Learned estimates of DFT results:

formula	symmetry	case	method	remark	result
SrGa2Si2O8	P21/c	-	ML-DFT-HSE06	-	high-frequency dielectric constant 2.6
MnO(S2O7)(SO4)	P-1	-	ML-r2SCAN+rVV10	-	average electron effective mass 12 mₑ
HfO(C2O4)	Pnna	carriers: electrons	ML-HSE06 with spin-orbit coupling where it matters, over all directions	-	average electron effective mass 1.6 mₑ
Al2ZnO4	P42/mbc	-	ML-DFT-r2SCAN	without LO-TO splitting	highest Γ-point phonon frequency 804 cm⁻¹
ScPd/boron arsenide (001) stack	-	-	ML-r2SCAN with HSE06 band edges	this method failed a lab check	Φ_Bn 1.1 eV
LaGaIrO6	P-31c	-	ML-DFT-r2SCAN	-	bulk modulus B 144 GPa
HgTbNSe	R3m	-	ML-r2SCANh	4f levels left out	estimated band gap 1.6 eV
NH4K5Zn4Sn5O17(116) surface	I-4m2	from the bulk band edges	ML-r2SCAN+rVV10	-	ionization potential 5.2 eV
Fm-3m silver(111)/P4/nmm SmSF(001) contact	-	-	ML-r2SCAN+rVV10 with HSE06 band edges	this method failed a lab check; 4f levels left out	Φ_Bn -0.2 eV
film of P63/mmc tungsten disulfide (0001) on Fddd RuAl2(111), fit 3	-	-	ML-r2SCAN+rVV10 with HSE06 band edges	-	valence-band offset (WS2 minus RuAl2) -1.2 eV
Zr4FeCo(111) surface	I422	-	ML-RPBE	-	adsorption energy of atomic hydrogen at the GGA-RPBE level -0.9 eV
MnBi3Te6Mo	P21	-	ML-DFT-HSE06	-	estimated band gap 0.1 eV
Li13In3	Fd-3m	neutral vacant In site (Va(In)), In-rich chemical potentials	ML-DFT-r2SCAN	-	formation energy E_f 1.5 eV
amorphous In25.5Ga9.8Te3.9O60.8	-	-	ML-r2SCAN+rVV10	a learned potential made the glass	formation energy per atom -1.8 eV/atom
Ta2Ni/boron arsenide (110) stack	-	-	ML-DFT-r2SCAN	-	interface energy 1.1 J/m²
ThNAt	P4/nmm	vacant N site (Va(N))	ML-DFT-HSE06	further charges may be stable	trap level E_t − E_v (0/+1) 2.9 eV
Zr6Si2N(051) surface	Pnnm	-	ML-DFT-r2SCAN	-	surface formation energy 2.0 J/m²
amorphous Ti19.5Ga16.6O63.9	-	-	ML-DFT-r2SCAN	a learned potential made the glass	estimated electronic gap counting tail states 3.0 eV
Ba3La3YSc9Zn16	P4/mmm	-	ML-DFT-r2SCAN	-	ΔE_f -0.3 eV/atom
2L-TlOI	-	-	ML-r2SCAN+rVV10	this method failed a lab check	energy per unit area required to separate the layers 0.25 J/m²
TaPt3/SiGe(001) stack	-	-	ML-DFT-r2SCAN	-	interface energy 0.4 J/m²
Zr4CrBi2	Cmc21	-	ML-DFT-r2SCAN	-	bulk modulus B 87 GPa
C16H20O2	P-6m2	-	ML-r2SCAN+rVV10	-	estimated band gap 3.9 eV
Cs2K4Rb3Sb6Cl27	P-1	-	ML-r2SCAN+rVV10	-	estimated band gap 3.2 eV